These calculated values have been blurred a little, so none is exact.

For diffusion of the Al_Mg-Va_Mg complex in MgO (q=-1), the approximate HSE migration barrier for 3D diffusion is 2.2 eV.
Evaluating the migration barrier for 3D diffusion for diffusion of the Al_Sn-Va_Sn complex in rutile SnO2 (q=-5) (remark: The guest and the vacancy have formal charges of one sign, so they may repel, and be kept together only by the definition) with approximate HSE gives about 2.22 eV.
What does approximate r²SCAN give for the migration barrier for 3D diffusion of He migration by the interstitial mechanism in In2O3 (Ia-3, bixbyite, charge 0)? 1.4 eV.
What does approximate r²SCAN give for the migration barrier for 3D diffusion of vanadium migration by the interstitial mechanism in TiO2 (I41/amd, anatase, charge +5)? 1.76 eV.
Approximate r²SCAN predicts the E_mig along [0 0 1] for C migration by the interstitial mechanism in SnO2 (P42/mnm, rutile, charge +4) to be about 0.91 eV.
The table lists the approximate HSE migration barrier for 3D diffusion for C migration by the interstitial mechanism in ZnTe (F-43m, zinc-blende, charge -2) as about 1.0 eV.
The approximate r²SCAN number for the 2D migration barrier in the (0 1 0) plane of Sb migration by the interstitial mechanism in HfZrO4 (Pc, ordered ferroelectric, charge +5) (remark: The r2SCAN search in the smaller supercell gave a path whose top lies 0.3 eV above this path's highest saddle in that same cell; In r2SCAN the search met a form with two or more host atoms on other elements' sites, 2.4 eV under the path's top) is 2.2 eV.
Property: migration barrier for 3D diffusion; system: Cu diffusing interstitially in zinc-blende BN (q=+1); approximate HSE value: 0.5 eV.
Estimated migration barrier for 3D diffusion for Ni diffusing interstitially in MgO (q=+2, unpaired electrons: 2) (approximate HSE): about 0.17 eV.
Density functional theory with approximate HSE puts the migration barrier for 3D diffusion for Sb diffusing interstitially in 3C-SiC (q=+3) (remark: r2SCAN's barrier changed by -0.59 eV from the smaller supercell to the larger, so it may not be converged in the cell's size; In r2SCAN a form with the displaced host atom further from the guest, or the host further rearranged, lies up to 0.5 eV below the lowest compact form) at about 3.30 eV.
Approximate r²SCAN puts the migration barrier for 3D diffusion for Mo diffusing interstitially in tetragonal TiSrO3 (q=+6) (remark: In r2SCAN a form with the displaced host atom further from the guest, or the host further rearranged, lies up to 0.1 eV below the lowest compact form) at about 3.41 eV.
For the migration barrier for 3D diffusion of diffusion of the Sn_Ca-Va_Ca complex in fluorite-type CaF2 (q=0), approximate r²SCAN yields about 1.91 eV.
This section concerns La diffusing interstitially in monoclinic HfO2 (q=+3) (remark: In r2SCAN a form with the displaced host atom further from the guest, or the host further rearranged, lies up to 0.1 eV below the lowest compact form), whose E_mig along [1 1 0] in approximate HSE is about 1.8 eV.
